Estimates, from a fitted model

# ML-estimated volume per atom [Å³]; ML-estimated characteristic Debye temperature [kelvins]; ML-estimated hardness H [GPa]; ML-estimated shear modulus [GPa]
ZrSi3S8, 24.0, 253, 2.29, 14
In9Cu2Pd10, 16.81, 232, 3.20, 37
MgPt5Sb, 16.14, 255, 3.09, 69
CeV3, 17.76, 221, 3.08, 26
Cs2TiCuSe4, 32.1, 156, 1.40, 10
Ba4AgAlO6, 17.76, 295, 6.3, 38
Li1.76Cs2.24HgNi3F12, 14.47, 271, 2.24, 22
Co2(OH)3I, 12.57, 275, 3.05, 18